These calculated values have been blurred a little, so none is exact.

Question: For F substituting for C neighboring Mg substituting for Si in 4H-SiC (P63mc, #186), what is the binding energy of the complex (neutral pair from neutral constituents, isolated defects minus complex) in approximate HSE06? Answer: 5.58 eV.
The entry for F substituting for Te neighboring a missing Cd atom in CdTe records the approximate HSE06 binding energy of the complex (neutral pair from neutral constituents, isolated defects minus complex) as 1.45 eV.
The approximate HSE06 binding energy of the complex (neutral pair from neutral constituents, isolated defects minus complex) for S at a substitutional site neighboring Si at a substitutional site in Ge is about -0.3 eV.
The approximate HSE06 binding energy of the complex (neutral pair from neutral constituents, isolated defects minus complex) for B at a substitutional site neighboring a C interstitial in Si is 2.6 eV.
Note on Lu on Hf's site next to interstitial F in monoclinic HfO2 (P21/c) (remark: Lu_Hf–F_i(0) can rearrange into a lower defect; the host may rearrange around Lu_Hf–F_i(0); Lu_Hf–F_i can rearrange into a lower defect; the host may rearrange around F_i(0); F_i can rearrange into a lower defect): binding energy of the complex (neutral pair from neutral constituents, isolated defects minus complex) with approximate HSE06 is 0.96 eV.
With exchange and correlation described by approximate HSE06, the binding energy of the complex (neutral pair from neutral constituents, isolated defects minus complex) for N substituting for P neighboring a H interstitial in GaP is about 1.8 eV.
Question: For B substituting for Ge neighboring P substituting for Si in zincblende Si0.5Ge0.5 (ordered alloy) (remark: P_Si(+1) can rearrange into a lower defect), what is the binding energy of the complex (neutral pair from neutral constituents, isolated defects minus complex) in approximate HSE06? Answer: 1.3 eV.
Question: For Ga substituting for In neighboring Sn substituting for In in bixbyite In2O3, what is the binding energy of the complex (neutral pair from neutral constituents, isolated defects minus complex) in approximate HSE06? Answer: about -0.52 eV.
Within the approximate HSE06 approximation, the binding energy of the complex (neutral pair from neutral constituents, isolated defects minus complex) for Bi at a substitutional site neighboring a N interstitial in Si takes the value about 0.71 eV.
In approximate HSE06, the binding energy of the complex (neutral pair from neutral constituents, isolated defects minus complex) associated with C substituting for N neighboring C substituting for N in hexagonal BN is 0.2 eV.
The binding energy of the complex (neutral pair from neutral constituents, isolated defects minus complex) for F substituting for O neighboring Mg substituting for Ti in anatase TiO2, according to approximate HSE06, is 2.8 eV.
